According to ML-r2SCAN+rVV10, Cs2Sc4O7 in P-31m has a formation energy of -3.35 eV/atom.
According to ML-r²SCAN, orthorhombic Ba2Ga2Se5 in #61 has an average lattice thermal conductivity κL at 300 K without isotope scattering (Boltzmann transport equation, r2SCAN) of 0.84 W/mK.
At the ML-r2SCAN+rVV10 level, BeSi2Sb2 in Cmc21 (at 300 K) shows an isotopically pure κph of 28.2 W/mK.
At the ML-r²SCAN level, TaNi3Pd2 in Cmmm shows a K0 of 220 GPa.
At the ML-DD-RSH-CAM level, Fe_Sc in orthorhombic Sc3GaTe6 in #36 (remark: further charges may be stable) shows a charge-state transition level (+/0) referenced to the VBM of 0.01 eV.
At the ML-r2SCAN with hybrid band edges level, the amorphous Sr0.7Ti0.3O1.3/GaN interface (remark: a learned potential made the glass; this method failed a lab check) shows a ΔEc (insulator relative to the semiconductor) of 1.73 eV.
According to ML-r²SCAN, tetragonal ScRuIn5 in #123 has a shear modulus μ of 37.1 GPa.
At the ML-RPBE level, the (10-11) surface of rhombohedral LiMg3Zn in #160 shows a RPBE ΔE_ads(*H) of -0.07 eV.
At the ML model of a dielectric-dependent hybrid with spin–orbit coupling level, NaTa0.5Sb0.5O3/LaGa0.5Sc0.5O3 on Sr0.5Pb0.5Zr0.25Ge0.75O3(001) (remark: this method failed a lab check) shows a ΔEv (first layer relative to the second layer) of -0.59 eV.
At the ML-r²SCAN level, monoclinic YNiF5 in #15 (remark: without LO-TO splitting) shows a highest-frequency Γ mode without LO–TO splitting of 565 cm-1.
At the ML-r²SCAN level, the (10-11) surface of trigonal RbBa3Si4 in #157 shows a workfunction of 2.02 eV.
According to an ML model of a dielectric-dependent hybrid with spin–orbit coupling, the junction between PbTiO3 and LaScO3, coherently strained to (001)-oriented LaScO3 (remark: this method failed a lab check) has a ΔEv (first layer relative to the second layer) of 1.11 eV.
According to ML-HSE06, Cl_O in monoclinic YSc3O6 in #11 (remark: further charges may be stable) has a charge-state transition level (+/0) referenced to the VBM of 4.25 eV.
According to ML-HSE06, Hf_Be in tetragonal BeHfAs2 in #122 (remark: further charges may be stable) has a charge-state transition level (+/0) referenced to the VBM of 1.19 eV.
At the ML-RPBE level, the (10-1) surface of monoclinic Ni16B3 in #15 shows a specific surface energy of 2.01 J m⁻².
At the ML-r2SCAN with hybrid band edges level, the amorphous Al2O3/InGaP2 interface (remark: a learned potential made the glass; this method failed a lab check) shows a ΔEc (insulator relative to the semiconductor) of 2.26 eV.
At the ML-r2SCAN with HSE06's shift level, amorphous Ge34S43Te23 (remark: a learned potential made the glass; this method failed a lab check) shows an estimated E_Tauc of 1.04 eV.
At the ML-HSE06 level, trigonal NaLiSnF6 in #163 shows a high-frequency dielectric constant of 1.94.
According to ML-r²SCAN, orthorhombic Ta2Ni2TeAl in #26 has a shear modulus μ of 51 GPa.
According to ML-r2SCAN+U, monoclinic cerium(III) vanadium(III) oxide in #14 has an electron band mass of 11.4 m₀.
According to ML-HSE06 with spin–orbit coupling, Zn0.25Cd0.75Se/Al0.3125Ga0.6875P0.125Sb0.875 on GaAs(001) (remark: this method failed a lab check) has a ΔEc (second layer relative to the first layer) of 0.70 eV.
According to ML-r2SCAN+U, neutral V_O in tetragonal Ba2CrSi2O8 in #100 (O-rich) has a ΔEf of 3.36 eV.
At the ML-r2SCAN+rVV10 level, PbSeS in bilayer form (remark: this method failed a lab check) shows a W_sep of 0.335 J m⁻².
According to ML-r²SCAN, tetragonal Hf2CNi3Si4 in #115 has a K0 of 195 GPa.
According to ML-HSE06 with spin–orbit coupling, the junction between InAs1−xPx (x = 0.5) and Al0.625Ga0.375P0.5Sb0.5, coherently strained to (001)-oriented InAs0.6875P0.3125 (remark: this method failed a lab check) has a ΔEv (first layer relative to the second layer) of -0.30 eV.
At the ML-r2SCAN+rVV10 level, amorphous Na0.37K0.3Si0.21Al0.12O0.935 (remark: a learned potential made the glass) shows an elastic modulus of 41.4 GPa.
According to ML-HSE06, trigonal Sr2H3Br in #164 has a high-frequency dielectric constant of 3.82.
At the ML-r2SCAN+rVV10 level, amorphous Sn0.51Ti0.38Ga0.11O1.945 (remark: a learned potential made the glass) shows a mass density (ρ) of 5.53 g/cm3.
According to ML-RPBE, the (122) surface of orthorhombic Li12Al6V12BiSb in #47 has a RPBE ΔE_ads(*H) of -0.63 eV.
At the ML-r²SCAN level, AlNb/amorphous ZrO2 (remark: a learned potential made the glass; this method failed a lab check) shows an effective work function of 3.75 eV.
At the ML-r2SCAN+rVV10 level, amorphous Sb12Se63Si25 (remark: a learned potential made the glass) shows a mass density (ρ) of 3.78 g/cm3.
According to ML-HSE06, triclinic Mn4Si3GeS8 in #2 has a high-frequency dielectric constant of 7.47.